Neural-network predictions for materials that may not exist (not first-principles results)

BiCuTe (space group P-3m1), (11-23) face | ML-r2SCAN | surface energy γ: 0.24 J/m²
Fe3Te (space group P63/mmc), (0001) surface | ML-r2SCAN | surface energy γ: 0.33 J/m²
RuCrO4 (space group P21/c), (100) face | ML-r²SCAN+rVV10 | surface energy γ: 1.66 J/m²
ZnBeIn4S8 (space group F-43m), (110) surface | ML-r²SCAN+rVV10 | surface energy γ: 0.67 J/m²
Ni2Ti5 (space group R-3m), (10-17) surface | ML-r2SCAN | surface energy γ: 2.06 J/m²
ordered MgTe0.75S0.25 (space group Pmm2), (122) face | ML-r2SCAN | surface energy γ: 0.43 J/m²
SbMg7Ti24Te32 (space group Fmm2), (010) face | ML-r2SCAN | surface energy γ: 0.59 J/m²
Sc2MnNi9 (space group P4/mmm), (100) surface | ML-r2SCAN | surface energy γ: 2.18 J/m²
Al3Sr7N2 (space group Cmmm), (100) face | ML-r2SCAN | surface energy γ: 0.54 J/m²
WTaFe2O6 (space group Fm-3m), (211) face | ML-r2SCAN | surface energy γ: 0.93 J/m²
OsTiSrO6 (space group C2), (121) face | ML-r2SCAN | surface energy γ: 0.66 J/m²
Sr5P9 (space group Fdd2), (101) surface | ML-PBEsol | surface energy γ: 0.61 J/m²